Estimates, from a fitted model

ML-estimated enthalpy of formation [eV/atom]
Cs2KDyCl6: -2.5
Cu3Si2: -0.07
Ca2ClN: -1.8
Cs3BrCl2: -2.2
Ga3La4: -0.59
Dy2Zr2O7: -3.8
TiC2: -0.37
Cs5Te3: -1.2
Na3CoF6: -2.7
V4B5 [C2/m]: -0.8
Zr2N2O: -2.4
Cr2O: -1.1
CaZr2F10: -4.1
ZnB2H8: -0.03
LuCo4 [P3112]: -0.21
CaMg: -0.11
Li2GeS3 [C2/c]: -1.0
La4As3: -1.5
LiMg2PO5: -3.0
Mn2Co: -0.12
Ru3Ge7: -0.25
PtBr2: -0.32
C0.97CoN0.03O3: -1.5
AlGe [Pm-3m]: 0.01
NdNaO2 [R-3m]: -3.0
ScGa15Ag4S26: -0.9
NdB2: -0.59
Al2FeGe: -0.25
Ga2TiO4F2: -2.8
BiSeCl: -0.67
CsEuCl4: -2.5
Ca0.92Sr0.08O: -3.3